| formula | symmetry | functional | remark | result |
|---|---|---|---|---|
| cubic ordered Hf0.5Zr0.5Pt | Fm-3m, No. 225 | ML-r2SCAN | - | plasma frequency ω_p 6.21 eV |
| In0.875Al0.125P/In0.3125Al0.6875As0.5Sb0.5 on In0.625Al0.375As(001) | - | ML-HSE06 + spin-orbit coupling | this method failed a lab check | barrier height for electrons going from In0.875Al0.125P to In0.3125Al0.6875As0.5Sb0.5 0.57 eV |